Machine-learning estimates, not calculations

| Formula | Functional | Remark | Work of separation [J/m²] |
|---|---|---|---|
| PtSi (101) (Pnma) covered by FeNi (001) (P4/mmm) | surrogate r2SCAN+rVV10 | - | 3.58 |
| BaNbO3 (100) (Pm-3m) covered by MnAl (001) (P4/mmm) | surrogate r2SCAN+rVV10 | - | 3.05 |
| Fm-3m SrF2(111) on R-3m Ba3P2O8(0001) | surrogate r2SCAN+rVV10 | - | 0.34 |
| Pm-3n Mo3Ga(110) on Pm-3m SrTiO3(110) | surrogate r2SCAN+rVV10 | this method failed a lab check: work of separation | 2 |